Estimated by a model fitted to DFT

m-HfO₂, niobium–niobium complex (NbHf–NbHf)
functional: estimated HSE
complex binding energy ((Nb(Hf)–Nb(Hf))⁰ formed from Nb(Hf)⁰ + Nb(Hf)⁰, energy released on pairing): 0.13 eV